monoclinic Rb₃ScS₃ [C2/m, #12] by ML-DFT-HSE06 => ion-clamped dielectric constant 3.2
ZnTl2S4 [I-4] by ML-DFT-HSE06 => ion-clamped dielectric constant 6.7
monoclinic K₃Os₃C₉I₇O₁₁ [C2/m, #12] by ML-r2SCAN+rVV10 => shear modulus μ 6 GPa
monoclinic ordered Cs₀.₂₅Rb₀.₇₅SiBO₄ [C2/c, #15] by ML-DFT-r2SCAN => B_0 52 GPa